Neural-network predictions for possibly hypothetical materials (not calculations)

PdBi2 contact to single-layer tin monosulfide by ML-r2SCAN+rVV10 -> unrelaxed work of separation 0.41 J/m²
monolayer PtSe2 on Cr(110) by ML-r2SCAN+rVV10 -> unrelaxed work of separation 2.25 J/m²
copper(111) contact to single-layer bismuth oxychloride by ML-r2SCAN+rVV10 -> unrelaxed work of separation 0.41 J/m²
iridium(110) contact to single-layer α-In2Se3 (octahedral indium down) by ML-r2SCAN+rVV10 -> unrelaxed work of separation 2.52 J/m²
aluminum(110) contact to single-layer MoSSe (S side down) by ML-r2SCAN+rVV10 -> unrelaxed work of separation 0.75 J/m²
yttrium(10-10) contact to single-layer h-BN by ML-r2SCAN+rVV10 -> unrelaxed work of separation 0.82 J/m²
gold(111) contact to single-layer α-In2Se3 (tetrahedral indium down) by ML-r2SCAN+rVV10 -> unrelaxed work of separation 0.51 J/m²
1T-TaS2 contact to single-layer MoSi2N4 by ML-r2SCAN+rVV10 -> unrelaxed work of separation 0.31 J/m²
tantalum carbide (100) contact to single-layer palladium disulfide by ML-r2SCAN+rVV10 -> unrelaxed work of separation 1.19 J/m²
zinc(10-10) contact to single-layer bismuth oxyiodide by ML-r2SCAN+rVV10 -> unrelaxed work of separation 0.30 J/m²
palladium(110) contact to single-layer WSSe (Se side down) by ML-r2SCAN+rVV10 -> unrelaxed work of separation 1.34 J/m²
tungsten disilicide (110) contact to single-layer bismuth oxychloride by ML-r2SCAN+rVV10 -> unrelaxed work of separation 0.50 J/m²
monolayer GeS on Ir(100) by ML-r2SCAN+rVV10 -> unrelaxed work of separation 3.47 J/m²
rhodium(111) contact to single-layer platinum diselenide by ML-r2SCAN+rVV10 -> unrelaxed work of separation 1.84 J/m²
iridium ditelluride contact to single-layer WSi2N4 by ML-r2SCAN+rVV10 -> unrelaxed work of separation 0.29 J/m²
Cu3Au(111) contact to single-layer tungsten diselenide by ML-r2SCAN+rVV10 -> unrelaxed work of separation 0.69 J/m²